Predictions of a model fitted to DFT for known or invented materials (not calculations)

[ML-DFT-r2SCAN] amorphous Al–Si–Sr–O–N (22.4 at.% Al, 13.5 at.% Si, 2.7 at.% Sr, 57.7 at.% O and 3.7 at.% N) (remark: a learned potential made the glass): estimated bandgap energy with band tails included = 3.83 eV
[ML-DFT-r2SCAN] amorphous Ga–Ta–O–N (23 at.% Ga, 14.7 at.% Ta, 44.9 at.% O and 17.5 at.% N) (remark: a learned potential made the glass): estimated bandgap energy with band tails included = 2.78 eV
[ML-DFT-HSE06] amorphous 88SiO2–12TiO2 (mol%) (remark: a learned potential made the glass): estimated bandgap energy with band tails included = 5.39 eV
[ML-DFT-HSE06] amorphous GeSiSe (atomic ratio Ge:Si:Se = 40:5:55) (remark: a learned potential made the glass): estimated band gap excluding tail states = 2.03 eV
[ML-r2SCAN+D3] amorphous GeAsS (atomic ratio Ge:As:S = 53:11:36) (remark: a learned potential made the glass): estimated band gap excluding tail states = 1.36 eV
[ML-DFT-HSE06] amorphous As79Ta21 oxynitride with 36% N (remark: a learned potential made the glass): estimated bandgap energy with band tails included = 2.97 eV
[ML-r2SCAN+D3] amorphous GeSiSbTeSe (atomic ratio Ge:Si:Sb:Te:Se = 31:16:7:22:24) (remark: a learned potential made the glass): estimated band gap excluding tail states = 1.24 eV
[ML-DFT-HSE06] amorphous Sb27As14Se59 (remark: a learned potential made the glass): estimated band gap excluding tail states = 1.87 eV
[ML-DFT-HSE06] amorphous La70Te26Y4 oxide (remark: a learned potential made the glass): estimated bandgap energy with band tails included = 4.12 eV
[ML-DFT-HSE06] amorphous GaSiAs (atomic ratio Ga:Si:As = 25:62:13) (remark: a learned potential made the glass): estimated band gap excluding tail states = 2.07 eV
[ML-DFT-r2SCAN] amorphous La70Al19Si11 oxide (remark: a learned potential made the glass): estimated bandgap energy with band tails included = 4.08 eV
[ML-r2SCAN+D3] amorphous GeSiS (atomic ratio Ge:Si:S = 37:12:51) (remark: a learned potential made the glass): estimated band gap excluding tail states = 1.81 eV
[ML-DFT-HSE06] amorphous Ge81Sc19 oxynitride with 34% N (remark: a learned potential made the glass): estimated bandgap energy with band tails included = 3.64 eV
[ML-DFT-HSE06] amorphous Si18.8La12.3Al5.1O63.8 (remark: a learned potential made the glass): estimated bandgap energy with band tails included = 5.74 eV
[ML-r2SCAN+D3] amorphous GaGeAsSe (atomic ratio Ga:Ge:As:Se = 21:30:15:34) (remark: a learned potential made the glass): estimated band gap excluding tail states = 1.50 eV
[ML-DFT-HSE06] amorphous Nb17.6Si12.8O69.6 (remark: a learned potential made the glass): estimated bandgap energy with band tails included = 4.49 eV
[ML-DFT-r2SCAN] amorphous S66Sr27Ti7 oxynitride with 27% N (remark: a learned potential made the glass): estimated bandgap energy with band tails included = 2.22 eV
[ML-DFT-r2SCAN] amorphous Si39Sc32Ti29 oxide (remark: a learned potential made the glass): estimated bandgap energy with band tails included = 3.25 eV
[ML-DFT-r2SCAN] amorphous Si22.1La11.2Mg2.9O63.8 (remark: a learned potential made the glass): estimated bandgap energy with band tails included = 4.52 eV
[ML-r2SCAN+D3] amorphous GaAsSbSe (atomic ratio Ga:As:Sb:Se = 13:7:21:59) (remark: a learned potential made the glass): estimated band gap excluding tail states = 1.60 eV
[ML-r2SCAN+D3] amorphous GeSbS (atomic ratio Ge:Sb:S = 15:42:43) (remark: a learned potential made the glass): estimated band gap excluding tail states = 1.34 eV
[ML-DFT-r2SCAN] amorphous As78Ta22 oxynitride with 40% N (remark: a learned potential made the glass): estimated bandgap energy with band tails included = 2.19 eV
[ML-DFT-HSE06] amorphous YGeS (atomic ratio Y:Ge:S = 8:22:70) (remark: a learned potential made the glass): estimated band gap excluding tail states = 3.12 eV
[ML-DFT-HSE06] amorphous Al50As50 oxide (remark: a learned potential made the glass): estimated bandgap energy with band tails included = 4.80 eV